A machine-learned model estimated all of the following values to approximate the stated functional; they are not calculations or measurements. Some random noise has been added.

Note that the ML-predicted HSE06 association energy (neutral pair from neutral constituents, energy released on pairing) for Sc on Cu's site next to interstitial Ni in Cu2O (Pn-3m) is 1.7 eV.
In the case of H on C's site next to Sb on Si's site in 3C-SiC (F-43m), the association energy (neutral pair from neutral constituents, energy cost of separating the pair) from ML-predicted HSE06 is 3.04 eV.
The table lists the ML-predicted HSE06 binding energy (positive if they attract) (between neutral defects) for Sc_Cd-Cl_i in cadmium telluride as about 2.2 eV.
Within the ML-predicted HSE06 approximation, the E$_{bind}$ (neutral defects, > 0 is attractive) for a pair made of arsenic on the antimony site and barium on the gallium site in gallium(III) antimonide takes the value 0.7 eV.
According to ML-predicted HSE06, the complex binding energy (neutral defects, positive if bound) for Sr on Zn's site next to interstitial O in zinc-blende ZnS (F-43m) equals 1.2 eV.
Going by ML-predicted HSE06, the binding energy Eb (> 0 is attractive) for neutral defects for a vacancy of Ga next to Cl on As's site in zinc-blende GaAs (F-43m) should be about 3.1 eV.
Modelling the Na_In–Niᵢ pair in bixbyite indium oxide with ML-predicted HSE06, one finds that the association energy (energy released on pairing) for neutral defects is 4.8 eV.
In the case of a substitutional Ta impurity at the Al site neighboring H at an interstitial site in alpha-aluminum(III) oxide, the pair binding energy (energy cost of separating the pair) for neutral pair from neutral constituents from ML-predicted HSE06 is about 2.3 eV.
